scandium monogermanide (111)/Te₂SeO₇(010) [Pmn2₁] by ML-r2SCAN+rVV10 (remark: this method failed a lab check) -> work of separation 1.16 J/m²
Ti₅Hf₅N₄ (space group No. 164), (0001)-oriented surface by ML-r²SCAN -> surface energy 2.19 J/m²